formula  space group  functional  result
ordered NaSb0.5As2P0.5  I-4, tetragonal  ML-r²SCAN  direction-averaged phonon thermal conductivity of the isotopically pure crystal at room temperature from the Boltzmann transport equation with r2SCAN 0.57 W m⁻¹ K⁻¹
solid solution of antimony in palladium at a temperature of 600 K  -  ML-r²SCAN  intergranular segregation free energy -0.36 eV